Predictions of a model fitted to DFT for real and hypothetical materials (not calculations)

| formula | space group | theory | direct optical absorption onset E_onset at 1 μm⁻¹ [eV] |
|---|---|---|---|
| Fr2AmSnSeO5 | C2 | ML-r2SCAN shifted to the HSE06 gap | 2.1 |
| Y2GeVO6 | P21/c | ML-r2SCAN+U shifted to the HSE06 gap | 3.1 |
| Th3SbN3 | R-3 | ML-r2SCAN shifted to the HSE06 gap | 0.9 |
| Sr5VN5 | Pbcm | ML-r2SCAN shifted to the HSE06 gap | 2.5 |
| MgSnIr4O8 | P212121 | ML-r2SCAN shifted to the HSE06 gap | 2.1 |
| KPaSb2 | I41/amd | ML-r2SCAN shifted to the HSE06 gap + spin-orbit coupling | 1.0 |
| Ba3Ga2Ge4O14 | C2 | ML-r2SCAN shifted to the HSE06 gap | 5.1 |
| Zr5O2N4I4 | P-3m1 | ML-r2SCAN shifted to the HSE06 gap + spin-orbit coupling | 2.4 |
| Pr3TaO4Cl6 | P63/m | ML-r2SCAN+rVV10 shifted to the HSE06 gap | 5.4 |
| CsCuSiS3 | Pc | ML-r2SCAN shifted to the HSE06 gap | 3.7 |
| La8SmY3BrCl3O16 | P4/m | ML-r2SCAN shifted to the HSE06 gap | 5.5 |
| K3Ca2Sc3CdF18 | P2_1/m | ML-r2SCAN shifted to the HSE06 gap | 8.4 |
| AgCoSe2 | P6_3/mmc | ML-r2SCAN shifted to the HSE06 gap | 2.0 |
| BaMgCoS3 | Cmcm | ML-r2SCAN shifted to the HSE06 gap | 2.7 |
| S6H18Cl4CoN2 | P-1 | ML-r2SCAN+rVV10 shifted to the HSE06 gap | 3.5 |
| RbPbBiBr6 | P-31c | ML-r2SCAN+rVV10 shifted to the HSE06 gap | 4.1 |
| Na4CoRuO6 | C2 | ML-r2SCAN+U shifted to the HSE06 gap | 2.8 |
| Cs2AgLuF6 | Fm-3m | ML-r2SCAN shifted to the HSE06 gap + spin-orbit coupling | 6.1 |
| Th2AsON | I-4m2 | ML-r2SCAN+rVV10 shifted to the HSE06 gap | 1.5 |
| KSrAlF6 | Imma | ML-r2SCAN shifted to the HSE06 gap | 9.4 |
| CsRb2Ca9In4As11 | Cmce | ML-r2SCAN+rVV10 shifted to the HSE06 gap | 1.5 |
| YICl2 | C2/m | ML-r2SCAN+rVV10 shifted to the HSE06 gap | 4.8 |
| Ac3TaO7 | P-1 | ML-r2SCAN shifted to the HSE06 gap + spin-orbit coupling | 5.0 |
| NaScAu4O8 | Imma | ML-r2SCAN shifted to the HSE06 gap | 3.2 |
| CuP4S3Au | Cmce | ML-r2SCAN+rVV10 shifted to the HSE06 gap | 2.4 |
| C14F18N4Zr3 | P-1 | ML-r2SCAN+rVV10 shifted to the HSE06 gap | 3.4 |
| Ag2PtBr6 | Pnma | ML-r2SCAN+rVV10 shifted to the HSE06 gap | 2.1 |
| C4H4CdN4O6 | P21/c | ML-r2SCAN+rVV10 shifted to the HSE06 gap | 4.3 |
| Zr3TeSe8 | R-3m | ML-r2SCAN+rVV10 shifted to the HSE06 gap | 1.4 |
| B2O3 | C2 | ML-r2SCAN shifted to the HSE06 gap | 9.0 |
| ZnNi2F6 | P4_2/mnm | ML-r2SCAN+U shifted to the HSE06 gap | 6.6 |
| KLi3PbO4 | P-1 | ML-r2SCAN shifted to the HSE06 gap | 3.2 |